Surrogate-model predictions

1. Sn(110) deposited on Nb₂C(201): ML-predicted r2SCAN+rVV10 ideal work of separation 2.9 J/m^2
2. P4/mmm FeNi(001) on P2/c InNbO4(110): ML-predicted r2SCAN+rVV10 (remark: this method failed a lab check: work of separation) ideal work of separation 2 J/m^2
3. ZrAl₃(001) deposited on ScF₃(100): ML-predicted r2SCAN+rVV10 (remark: this method failed a lab check: work of separation) ideal work of separation 0.8 J/m^2
4. Zr(0001) deposited on CrO₂(100): ML-predicted r2SCAN+rVV10 ideal work of separation 5.3 J/m^2
5. Pbcn MgTe2O5(001) on Pnma GeS(001): ML-predicted r2SCAN+rVV10 ideal work of separation 0.3 J/m^2
6. TiAl₃(001) deposited on SrNbO₃(010): ML-predicted r2SCAN+rVV10 ideal work of separation 2.5 J/m^2
7. AgLaOS(102) deposited on GaSb(100): ML-predicted r2SCAN+rVV10 ideal work of separation 0.8 J/m^2
8. MoSi₂(001) deposited on IrO₂(100): ML-predicted r2SCAN+rVV10 ideal work of separation 3.8 J/m^2
9. CaCO₃(101̄4) (calcite type)–Ca(001) interface: ML-predicted r2SCAN+rVV10 (remark: this method failed a lab check: a work of adhesion's change between two substrates) ideal work of separation 0.9 J/m^2
10. InP(110) deposited on Xe(100): ML-predicted r2SCAN+rVV10 ideal work of separation 0.1 J/m^2
11. PrH₂(111) deposited on Ag₃AsS₃(112̄0): ML-predicted r2SCAN+rVV10 (remark: this method failed a lab check: work of separation) ideal work of separation 1.5 J/m^2
12. CaGeN₂(001) deposited on Cu₂ZnSnS₄(001): ML-predicted r2SCAN+rVV10 ideal work of separation 1.5 J/m^2